Properties predicted by machine learning for materials that may not exist (not first-principles results).

We ran ML-r²SCAN on amorphous As92Ta8 oxide (remark: a learned potential made the glass) and found that its formation energy is -1.9 eV atom⁻¹. When a-Ti0.8Sc0.2O1.9 on top of GaN is calculated with ML-r2SCAN with hybrid band edges (remark: a learned potential made the glass; this method failed a lab check), the barrier height for electrons going from GaN to Ti0.8Sc0.2O1.9 is 0.7 eV. We ran ML-HSE06 with spin–orbit coupling on the junction between InAs0.3125P0.6875 and In0.25Al0.625Ga0.125As0.375Sb0.625 on a (001) In0.25Al0.75Sb substrate (remark: this method failed a lab check) and found that its barrier height for holes going from InAs0.3125P0.6875 to In0.25Al0.625Ga0.125As0.375Sb0.625 is -0.3 eV. When the rhodium sodium oxide RhNa2O4 in P4_2/m, no. 84 is calculated with ML-r2SCAN+U and HSE06, the static dielectric constant is 10. We ran ML-r²SCAN on the (11-2) surface of LiYMo2O8 in P-1 and found that its γ_surf is 0.5 J m⁻². We ran ML-r2SCAN+rVV10 on P-3m1 MgBe2N2(10-11) on R-3c Al2O3(0001) (remark: this method failed a lab check) and found that its ideal work of separation (W_sep) is 1.8 J m⁻². We ran ML-r²SCAN on melt-quenched amorphous SrO-SiO2-TiO2 (molar ratio 54:40:6) (remark: a learned potential made the glass) and found that its formation energy is -3.2 eV atom⁻¹. When In0.4375Al0.1875Ga0.375P/In0.875Ga0.125P on In0.625Ga0.375P(110) is calculated with ML-HSE06 with spin–orbit coupling (remark: this method failed a lab check), the barrier height for electrons going from In0.4375Al0.1875Ga0.375P to In0.875Ga0.125P is -0.3 eV. We ran ML-r2SCANh on Tl5Ge5Se9S6 in P1 and found that its estimated VBM–CBM gap is 1.7 eV. We ran ML-r²SCAN on melt-quenched amorphous Y2O3-SiO2-La2O3 (molar ratio 32.4:59.2:8.5) (remark: a learned potential made the glass) and found that its formation energy is -3.5 eV atom⁻¹. We ran ML-r²SCAN on Mg8Zn2GaCu3Pd5 in Cm and found that its plasma energy is 6.2 eV. When the potassium mercury aluminum selenide KHg2AlSe4 in I222, no. 23 is calculated with ML-HSE, the estimated VBM–CBM gap is 2.1 eV. When an aluminum-for-gallium substitution in magnesium zinc gallium selenide Mg8Zn3GaSe12 in Cm, no. 8 is calculated with ML-r2SCAN+rVV10 with HSE06 band edges (remark: further charges may be stable), the (−/0) charge transition level above the VBM is 1.7 eV. We ran ML-r²SCAN on the yttrium germanide YGe2 in Pnma, no. 62 and found that its modulus of rigidity is 45 GPa. We ran ML-r2SCAN with HSE06 band edges on Cl on O's site in LaTaO4 in C2/c (remark: further charges may be stable) and found that its (0/+) charge transition level above the VBM is 4.3 eV. We ran ML-r2SCAN with hybrid band edges on amorphous Tm0.7Sr0.3O1.35 on GaN (remark: a learned potential made the glass; this method failed a lab check; 4f levels left out) and found that its barrier height for electrons going from GaN to Tm0.7Sr0.3O1.35 is 1.5 eV. When intermetallic NaRhSn3 in I4mm, no. 107 is calculated with ML-r²SCAN, the ρ(300 K) is 32 μΩ·cm. We ran ML-r2SCAN+rVV10 on P21/m ZrS3(001) on Fm-3m RbCl(110) (remark: this method failed a lab check) and found that its ideal work of separation (W_sep) is 0.2 J m⁻². We ran ML-r²SCAN on a neutral Sr vacancy in SrSi(AsO4)2 in C2/m (Sr-rich) and found that its formation energy is 12.1 eV. When the tantalum molybdenum nitride Ta8MoN15 in C2/m, no. 12 is calculated with ML-r²SCAN, the estimated VBM–CBM gap is 0.0 eV. When a film of WNi4 on InAlAs2(001) is calculated with ML-r²SCAN, the interface energy is 0.8 J m⁻². When NiAl(110) in contact with In2O3(11−20) (corundum type) is calculated with ML-r2SCAN+rVV10 with HSE06 band edges, the electron injection barrier is -0.6 eV. We ran an ML model of a dielectric-dependent hybrid with spin–orbit coupling on the junction between β-In0.5Ga1.5O3 and β-Al0.25Ga1.75O3 on a (010) β-Al0.5Ga1.5O3 substrate (remark: this method failed a lab check) and found that its barrier height for electrons going from β-In0.5Ga1.5O3 to β-Al0.25Ga1.75O3 is 0.8 eV. When Si(110) [Fd-3m] on a HgIn(01-12) [R-3m] substrate is calculated with ML-r2SCAN+rVV10 (remark: this method failed a lab check), the ideal work of separation (W_sep) is 1.6 J m⁻².